# Learned estimates of DFT results for materials that may not exist (not calculations)

According to ML-r2SCAN, Mn2Nb2CdNiO4 (P4/nmm) has an estimated energy gap of 0.0 eV.